{"formula": "Ti₇Zn₇Ir₆", "sg": "P-43m", "xc": "ML-r²SCAN, quasi-harmonic to first order", "average linear CTE at 300 K (r2SCAN) [ppm/K]": 9}
{"formula": "HfIn₂Co", "sg": "Fm-3m", "case": "(111) facet", "xc": "ML-DFT-r2SCAN", "work function [eV]": 4.3}
{"formula": "Na(100) contact on La₂O₂Te(103)", "xc": "ML-r²SCAN+rVV10 with HSE06 band edges", "remark": "this method failed a lab check", "n-type Schottky barrier height [eV]": 0.6}
{"formula": "P2GeSe4", "sg": "R-3m", "case": "Se vacancy", "xc": "ML-DFT-HSE06", "remark": "further charges may be stable", "(1+/0) level relative to the valence band maximum [eV]": 0.4}